crystal; space group; case; method; remark; transition level above valence band (+1/0) [eV]
LuNbO4; P2/c; Nb on Lu's site; ML-r2SCAN with HSE06 band edges; further charges may be stable; 3.98
SrIrF6; P-1; F on Ir's site; ML-DD-RSH-CAM; further charges may be stable; 1.69
C2CuN3; #63; hydrogen in an interstitial position (H(i)); ML-HSE06; further charges may be stable; 1.12
CdSe; #186; hafnium substituting for cadmium (Hf(Cd)); ML-r2SCAN+rVV10 with HSE06 band edges; further charges may be stable; 1.55
Se2Si; #164; phosphorus substituting for silicon (P(Si)); ML-HSE06; further charges may be stable; 0.74
NOTa; #12; neodymium substituting for tantalum (Nd(Ta)); ML-HSE06; "further charges may be stable; 4f levels left out"; 1.02
AlSe; R3m; Br on Se's site; ML-HSE06; further charges may be stable; 1.53
Ba3Si2Sr; #72; lanthanum substituting for barium (La(Ba)); ML-r2SCAN with HSE06 band edges; further charges may be stable; 0.31
As2BaO6; #82; potassium substituting for barium (K(Ba)); ML-r2SCAN with HSE06 band edges; further charges may be stable; 0.79
BaO5Ti2; #62; nickel substituting for titanium (Ni(Ti)); ML-HSE06; further charges may be stable; 0.64
wurtzite-stannite Cu2HgSe4Si; -; phosphorus substituting for silicon (P(Si)); ML-HSE06; further charges may be stable; 1.04
ZnGa3ON3; P3m1; interstitial Ga; ML-r2SCAN with HSE06 band edges; further charges may be stable; 2.54
OPb; #57; silicon substituting for oxygen (Si(O)); ML-HSE06; further charges may be stable; 1.98
Be2CuGaHf3NiS10; #63; gallium vacancy (V(Ga)); ML-HSE06; further charges may be stable; 0.11
Ba3Ge2S2; #13; barium-on-germanium antisite defect (Ba(Ge)); ML-HSE06; further charges may be stable; 0.41